Estimates, from a fitted model

Take the ML-estimated total thermal conductivity of CsRe₆S₈Cl₃ to be 0.0316 W/(cm K).
ML-estimated volume per atom of PtN₄S₄Cl₂ is 20.3 Å³ at RT.
Li2Ga2GeSe6 is known to have a room-temperature ML-estimated energy gap of 3.09 electronvolts.
We study RbLi₂Br₃, whose ML-estimated thermal conductivity is 1.12 W/(m K).
The ML-estimated band gap shown by LiGa₂AgS₄ is 3.14 electron-volts.
A: SrRhO3 has an ML-estimated Debye characteristic temperature of 409 K.
Assume the ML-estimated total thermal conductivity of KSi2AgO5 is 2.9 W/(m K).
# room-temperature ML-estimated fundamental gap for Cu₇SnS₅I
value = '0.94 eV'
The ML-estimated volume per atom shown by P3Pb2FO6 (Pnma) is 15.0 Å³.
Update: CsPrO₂ ML-estimated high-frequency dielectric constant is 3.2.
Quick answer: AgCoGa4Se8 has a room-temperature ML-estimated thermal conductivity of 1.9 W/mK.
The ML-estimated Debye temperature of LaN3 takes the value 303 kelvins.
# room-temperature ML-estimated band gap for SrHf₀.₁₈Ti₀.₈₂O₃
value = '3.33 electron volts'
At room temperature the ML-estimated refraction index of H₄NO₃Ta is approximately 1.95.
Does anyone have the ML-estimated heat of formation of SrGd₂SiO₆ handy?
It's -3.61 eV/atom.
The ML-estimated Debye characteristic temperature of In₂Pr₅Si is generally given as 170 K.